| crystal | space group | system | theory | remark | result |
|---|---|---|---|---|---|
| EuSiF6 | No. 166 | - | ML-r2SCAN shifted to the HSE06 gap | - | estimated excess of the optical onset over the energy gap 0.720 eV |
| GaZnRh | No. 47 | - | ML-DFT (r2SCAN) | - | reflectance at 633 nm 58.2 % |
| MnSn2F6 | No. 139 | - | ML-r2SCAN+U shifted to the HSE06 gap | - | index of refraction for c-polarized light (589 nm) 1.82 |
| InZn4AlBa12 | No. 71 | - | ML-r2SCAN+rVV10 | - | plasmonic quality factor −ε1/ε2 at 633 nm 0.42 |
| Cu3Sb4Te8 | No. 12 | - | ML-r2SCAN+rVV10 | - | formation energy with SOC -0.04 eV/atom |
| Sm2SnO5 | P21/c | - | ML-r2SCAN+SOC | - | VB spin-splitting coefficient α 0.0000 eV Å |
| Ga3IrCa2 | No. 69 | - | ML-DFT (r2SCAN) | - | bandgap calculated with spin–orbit coupling (SOC) 0.00 eV |
| C2H5N11O2 | P-1 | - | ML-r2SCAN+rVV10 shifted to the HSE06 gap | - | E_onset (direct absorption, α = 10/μm) 4.39 eV |
| Ir2PtV | No. 40 | - | ML-DFT (r2SCAN) | - | magnetic moment per atom 0.001 μB/atom |
| Sc2Fe41B12Pt6C2 | No. 225 | - | ML-DFT (r2SCAN) | - | C11 297 GPa |
| In2Pd3S2 | No. 166 | - | ML-DFT (r2SCAN) | - | electrical resistivity times electron MFP 25.5 ×10⁻¹⁶ Ω m² |
| Ge12H10BrN3O4 | No. 2 | - | ML-r2SCAN+rVV10 | - | estimated smallest direct gap 2.25 eV |
| MnTeO3 | Pnma | - | ML-r2SCAN+U | - | transverse sound velocity 2.81 km/s |
| Mo3Zn4MnMgF24 | No. 2 | - | ML-r2SCAN+U | - | density-of-states mass md* for holes 10.6 mₑ |
| RuMn2Sr3O9 | No. 164 | - | ML-r2SCAN+U | - | C12 99 GPa |
| W3Lu2O12 | No. 113 | - | ML-r2SCAN shifted to the HSE06 gap | - | estimated excess of the optical onset over the energy gap 0.142 eV |
| Al3Zn5Ni2Ir6 | I4/mmm | - | ML-DFT (r2SCAN) | - | interband part of Im ε(ω) at a photon energy of 0.5 eV 57 |
| RhNi3In2Zn6 | No. 160 | - | ML-DFT (r2SCAN) | - | interband part of Im ε(ω) at a photon energy of 1.5 eV 17.0 |
| NiV3Ti12Y4La12 | No. 1 | - | ML-DFT (r2SCAN) | - | C44 23.3 GPa |
| Ni2YSrAs2 | No. 164 | - | ML-DFT (r2SCAN) | probably metallic, and in good metals electrons carry most of the heat | lower limit of lattice thermal conductivity 0.810 W/mK |
| GaNaSi2O6 | No. 15 | evaluated at temperature T = 300 K | ML-DFT (r2SCAN) | - | 100 × κC/(κP + κC) 7.9 |
| ReNaSe2 | No. 15 | - | ML-r2SCAN+rVV10 | - | magnetic moment per atom 0.000 μB/atom |
| TaK2O3F | No. 107 | - | ML-r2SCAN shifted to the HSE06 gap | - | real refractive index (589 nm) 1.82 |